Neural-network predictions for materials that may not exist.

| Crystal | Symmetry | System | Theory | Remark | Result |
|---|---|---|---|---|---|
| ZrGaSiAsPt4 | Cmce, no. 64 | - | ML-r²SCAN | - | plasma frequency 3.34 eV |
| PtSi(011) (Pnma)/WC(11-20) (P-6m2) | - | - | ML-r2SCAN+rVV10 | this method failed a lab check | work of separation 3.44 J/m² |
| AgCu2Mg | P3, no. 143 | - | ML-r²SCAN | - | formation energy -0.03 eV per atom |
| BeYIrS4 | Imma | (110) surface | ML-r²SCAN | - | surface energy 0.66 J/m² |
| ZnAs2 | P43212, no. 96 | Si dopant on an As site | ML-r2SCAN with HSE06 band edges | further charges may be stable | transition level above valence band (0/-1) 0.40 eV |
| CdBeSe2 | P41212 | - | ML-HSE06 | - | predicted band gap 2.79 eV |
| MoFeO5 | C2/c, no. 15 | - | ML-r2SCAN+U | - | mean electron effective mass 2.43 electron masses |
| Fe5InNa2O10 | P-1, no. 2 | - | ML-r2SCAN+U | without LO-TO splitting | highest zone-center phonon frequency 680 cm⁻¹ |